Surrogate-model predictions for materials that may not exist.

ML-r²SCAN run on Au2Ru12Pd5Zn5 (001) (#14) finished: electron work function = 4.8 eV
ML-r²SCAN run on GaBa6N (0001) (#148) finished: electron work function = 2.6 eV
ML-r2SCAN+rVV10 run on CoS2 (0001) (#164) finished: electron work function = 6.0 eV
ML-r²SCAN run on TiWAl2 (I4/mmm), (101) surface finished: electron work function = 3.9 eV